Surrogate-model predictions

{"compound": "α-quartz GeO2", "space_group": "P3121, #152", "system": "migration of the P interstitial, q=+3", "method": "estimated HSE06", "migration barrier [eV]": 1.33}
{"compound": "Al2O3", "space_group": "R-3c", "system": "Cr migration by the interstitial mechanism, corundum, charge +1", "method": "ML-predicted HSE06", "migration barrier [eV]": 3.18}